Predictions of a model fitted to DFT for materials that may not exist (not simulated directly)

Zr3RhPd2Al3 [P-62m, No. 189] by ML-r²SCAN => v_l 5.44 km s⁻¹
CaBeCoP2 [I-4m2, No. 119] by ML-r²SCAN => v_l 6.73 km s⁻¹
Hf4CoGe2Ir [Pmmm] by ML-r²SCAN => v_l 4.41 km s⁻¹
ZnAuGe4 [P42nm, No. 102] by ML-r²SCAN => v_l 3.68 km s⁻¹
KZr2ON2 [P3m1, No. 156] by ML-r²SCAN => v_l 7.09 km s⁻¹
Sc2SeAs [P63/mmc, No. 194] by ML-r²SCAN => v_l 5.84 km s⁻¹
HfTi5O6 [P-62m] by ML-r²SCAN => v_l 7.83 km s⁻¹
LaAlInS3 [Pnma] by ML-r²SCAN => v_l 4.15 km s⁻¹
Ca3Ir4Ga2 [C2/m, No. 12] by ML-r²SCAN => v_l 3.96 km s⁻¹
TiPd5Bi [P-1, No. 2] by ML-r²SCAN => v_l 4.18 km s⁻¹
Hf3Ru3Ge2Pd [Pmmm, No. 47] by ML-r²SCAN => v_l 5.15 km s⁻¹
Y2Hf2O5Se2 [P-1, No. 2] by ML-r²SCAN => v_l 5.20 km s⁻¹
Y24Cr3CoSb8 [Cm, No. 8] by ML-r2SCAN+rVV10 => v_l 4.39 km s⁻¹
CaZn9In12 [Pm-3m, No. 221] by ML-r²SCAN => v_l 3.28 km s⁻¹
Ni5GeBi [I4/mmm, No. 139] by ML-r²SCAN => v_l 4.73 km s⁻¹
ThIn [Pm-3m, No. 221] by ML-r2SCAN+rVV10 => v_l 3.32 km s⁻¹